Estimated by a model fitted to DFT

ML-r²SCAN+rVV10 predicts that hexagonal Pt2Ge(10-10) covered by monoclinic NbSb2(001) has a W_sep of 3.09 J/m².